Estimated by a model fitted to DFT

crystal  functional  remark  result
Fm-3m Al(100) with a Pm-3n Nb3Pt(110) overlayer  surrogate r2SCAN+rVV10  -  ideal work of separation (W_sep) 4.04 J m-2
Pmmn RuB2(001) on P-62m Pd2Ge(11-21)  surrogate r2SCAN+rVV10  -  ideal work of separation (W_sep) 3.34 J m-2
Pnma TiSi(110) with a Pm-3n Mo3Ga(100) overlayer  surrogate r2SCAN+rVV10  -  ideal work of separation (W_sep) 4.49 J m-2
Fm-3m Ni(111) with a Fm-3m TiC(100) overlayer  surrogate r2SCAN+rVV10  -  ideal work of separation (W_sep) 3.47 J m-2
P42/nmc ZrO2(100) with an I4/m Ti5Te4(100) overlayer  surrogate r2SCAN+rVV10  this method failed a lab check: work of separation  ideal work of separation (W_sep) 0.78 J m-2
R-3c TeO3(0001) with a P-3m1 SrMg2Sb2(10-11) overlayer  surrogate r2SCAN+rVV10  -  ideal work of separation (W_sep) 3.43 J m-2
I4/mmm OsAl2(001) with a P-3m1 Sb2Te(0001) overlayer  surrogate r2SCAN+rVV10  this method failed a lab check: work of separation  ideal work of separation (W_sep) 1.08 J m-2
P6/mmm YCu5(0001) with a Fm-3m Co(110) overlayer  surrogate r2SCAN+rVV10  -  ideal work of separation (W_sep) 3.69 J m-2
P-3m1 CaZn2As2(0001) with a P4/mmm TiAlN2(001) [rock salt (100)] overlayer  surrogate r2SCAN+rVV10  this method failed a lab check: work of separation  ideal work of separation (W_sep) 1.19 J m-2
R-3m RbSmS2(10-14) on P21/c Mg3P2O8(011)  surrogate r2SCAN+rVV10  -  ideal work of separation (W_sep) 0.44 J m-2
Ca(001) deposited on diamond-structured C(111)  surrogate r2SCAN+rVV10  this method failed its lab check  separation work 1.53 J m-2
Fm-3m ScB12(100) on P42/nmc HfO2(001)  surrogate r2SCAN+rVV10  this method failed a lab check: work of separation  ideal work of separation (W_sep) 2.16 J m-2